# A fitted model's guesses for materials that may not exist (not simulated directly)

When MnGeTeO6 (No. 149) is calculated with ML-r²SCAN+U, the F_vib including zero-point energy at 50 K is 75.3 meV atom⁻¹.